| compound | space group | system | method | remark | result |
|---|---|---|---|---|---|
| GdZrTiAl3 | R-3m | - | ML-r2SCAN | - | predicted energy gap 0.00 eV |
| Ga2SnO3(10-10) surface | R-3 | from the bulk band edges | ML-r2SCAN | - | ionization potential (IP) 4.89 eV |
| amorphous Al2O3–crystalline Lu interface | - | - | ML-r2SCAN | a learned potential made the glass | W_sep (unrelaxed) 4.83 J/m² |
| BiRhSe | P213 | As_{Se}, Δμ at the growth limit of lowest defect ΔH_f | ML-r2SCAN with HSE06 band edges | further charges may be stable | formation energy (E_F = E_g/2) 0.64 eV |